Estimates, from a fitted model

# ML-estimated elastic constant C33 [GPa]; ML-estimated bulk modulus [gigapascals]; ML-estimated Debye temperature Θ_D [kelvin]; ML-estimated indentation hardness [HV]; ML-estimated atomic volume [Å³]
Zr0.9Fe0.1, 135, 90, 240, 330, 22.0
MnRh$_{2}$, 297, 184, 390, 310, 13.99
Ca$_{2}$CBr$_{2}$O$_{3}$, 45.4, 33.3, 250, 170, 19.21
HgIn$_{2}$N$_{4}$Zr, 258, 152, 360, 800, 14.06
TmSe0.96Te0.04F, 107, 70, 260, 420, 20.5
SbBr$_{4}$F, 20.6, 8.7, 110, 80, 33.1
Yb$_{0.98}$Nd$_{0.02}$VO$_{4}$, 280, 141, 420, 793, 12.98
Be2SeO4, 142, 60, 490, 645, 11.41
Ca(HS)$_{2}$, 25.7, 20.8, 280, 150, 18.38
In$_{0.86}$Sc$_{0.14}$N, 219, 131, 400, 900, 15.05
MgP$_{2}$, 86, 51, 410, 511, 22.4
AgBO2, 116, 65, 280, 440, 11.77
H$_{3}$NiRb, 56, 28.1, 260, 190, 13.04
LaZr$_{4}$, 115, 67, 220, 150, 25.9
TeC, 63, 25.9, 210, 300, 22.6
Ca$_{3}$Sn$_{2}$Al$_{7}$, 110, 56, 340, 310, 22.4
Na$_{3}$In$_{8}$AgS$_{14}$, 94, 60, 250, 190, 21.8